Surrogate-model predictions

{"compound": "Cmcm CaAg(010) on Fm-3m Co2FeAl(110)", "method": "estimated r²SCAN+rVV10", "work of separation (WoS) [J m-2]": 2.23}
{"compound": "orthorhombic TiSi(001) grown on rhombohedral MgPSe3(0001)", "method": "estimated r²SCAN+rVV10", "remark": "this method failed a lab check: work of separation", "work of separation (WoS) [J m-2]": 0.73}
{"compound": "cubic NiMnSb(110) grown on orthorhombic YCuS2(100)", "method": "estimated r²SCAN+rVV10", "remark": "this method failed a lab check: work of separation", "work of separation (WoS) [J m-2]": 0.81}
{"compound": "cubic ScS(100) grown on cubic LuRh2(100)", "method": "estimated r²SCAN+rVV10", "work of separation (WoS) [J m-2]": 2.35}
{"compound": "Ni(001) deposited on W-ended WC(0001)", "method": "estimated r²SCAN+rVV10", "remark": "this method has passed no lab check, and failed one on pairs that react", "interfacial cleavage energy [J m-2]": 5.71}
{"compound": "cubic Ir(100) grown on cubic perovskite RbCaF3(110)", "method": "estimated r²SCAN+rVV10", "remark": "this method failed a lab check: work of separation", "work of separation (WoS) [J m-2]": 0.75}
{"compound": "P4/mmm FeNi(001) on R-3c Ti2O3(01-12)", "method": "estimated r²SCAN+rVV10", "work of separation (WoS) [J m-2]": 2.48}
{"compound": "I-42d ZnSiAs2(110) on I-42d MgSiAs2(110)", "method": "estimated r²SCAN+rVV10", "work of separation (WoS) [J m-2]": 0.97}
{"compound": "Ce(111) deposited on MoN(10−10)", "method": "estimated r²SCAN+rVV10", "remark": "this method has passed no lab check, and failed one on pairs that react", "interfacial cleavage energy [J m-2]": 3.16}
{"compound": "orthorhombic Pd3S(111) grown on cubic TiC(100)", "method": "estimated r²SCAN+rVV10", "work of separation (WoS) [J m-2]": 2.41}
{"compound": "B2 YbIn(111) grown on orthorhombic SrSn(010)", "method": "estimated r²SCAN+rVV10", "work of separation (WoS) [J m-2]": 1.18}
{"compound": "cubic CoAl(110) grown on tetragonal InGaP2(100) [zincblende (110)]", "method": "estimated r²SCAN+rVV10", "remark": "this method failed a lab check: work of separation", "work of separation (WoS) [J m-2]": 2.19}
{"compound": "Pnma IrSi(101) on Cmcm ZrGe2(021)", "method": "estimated r²SCAN+rVV10", "work of separation (WoS) [J m-2]": 2.16}
{"compound": "face-centered cubic Au(111) grown on layered hexagonal MgMoN2(0001)", "method": "estimated r²SCAN+rVV10", "remark": "this method failed a lab check: work of separation", "work of separation (WoS) [J m-2]": 2.4}
{"compound": "monoclinic Pd7Se2(001) grown on B2 NdHg(110)", "method": "estimated r²SCAN+rVV10", "work of separation (WoS) [J m-2]": 3.03}
{"compound": "WC-type ZrTe(11-20) grown on tetragonal CuAl2(211)", "method": "estimated r²SCAN+rVV10", "work of separation (WoS) [J m-2]": 1.89}
{"compound": "tetragonal Ta2Ni(110) grown on cubic LaS(100)", "method": "estimated r²SCAN+rVV10", "work of separation (WoS) [J m-2]": 2.74}
{"compound": "Au(001) deposited on B-ended VB2(0001)", "method": "estimated r²SCAN+rVV10", "remark": "this method has passed no lab check, and failed one on pairs that react", "interfacial cleavage energy [J m-2]": 2.58}
{"compound": "hexagonal WC(10-10) grown on monoclinic ZrO2(110)", "method": "estimated r²SCAN+rVV10", "remark": "this method failed a lab check: work of separation", "work of separation (WoS) [J m-2]": 1.3}
{"compound": "Pnma IrSi(101) on P21212 Pd7Se4(110)", "method": "estimated r²SCAN+rVV10", "work of separation (WoS) [J m-2]": 2.56}
{"compound": "cubic TiN(100) grown on cubic SrMg(100)", "method": "estimated r²SCAN+rVV10", "work of separation (WoS) [J m-2]": 1.35}
{"compound": "cubic TiN(100) grown on cubic TaC(100)", "method": "estimated r²SCAN+rVV10", "work of separation (WoS) [J m-2]": 1.3}
{"compound": "tetragonal Y2BiO2(101) grown on cubic PbTe(111)", "method": "estimated r²SCAN+rVV10", "remark": "this method failed a lab check: work of separation", "work of separation (WoS) [J m-2]": 0.7}
{"compound": "Ga(010) on Li3PO4(010) (lithiophosphate structure)", "method": "estimated r²SCAN+rVV10", "remark": "this method failed a lab check: a work of adhesion's change between two substrates", "interfacial cleavage energy [J m-2]": 0.37}
{"compound": "cubic ZrRh3(100) grown on hexagonal PtSn(10-10)", "method": "estimated r²SCAN+rVV10", "work of separation (WoS) [J m-2]": 2.98}
{"compound": "body-centered cubic Nb(110) grown on Fe2P-type Pd2Si(0001)", "method": "estimated r²SCAN+rVV10", "work of separation (WoS) [J m-2]": 3.88}
{"compound": "α-Co2Si(001) grown on α-ZnAl2S4(110)", "method": "estimated r²SCAN+rVV10", "remark": "this method failed a lab check: work of separation", "work of separation (WoS) [J m-2]": 1.71}
{"compound": "I41/amd Sn(100) on Im-3m Li(111)", "method": "estimated r²SCAN+rVV10", "work of separation (WoS) [J m-2]": 1.47}
{"compound": "tetragonal LaOBr(001) grown on rhombohedral Ba3As2O8(0001)", "method": "estimated r²SCAN+rVV10", "work of separation (WoS) [J m-2]": 0.23}
{"compound": "Zn(0001) deposited on LaAlO3(11−20)", "method": "estimated r²SCAN+rVV10", "remark": "this method failed a lab check: a work of adhesion's change between two substrates", "interfacial cleavage energy [J m-2]": 0.79}
{"compound": "Td-TaIrTe4(001) grown on cubic FeRh(110)", "method": "estimated r²SCAN+rVV10", "work of separation (WoS) [J m-2]": 1.28}
{"compound": "cubic LaPt2(110) grown on hexagonal Ta4AlC3(0001)", "method": "estimated r²SCAN+rVV10", "work of separation (WoS) [J m-2]": 3.86}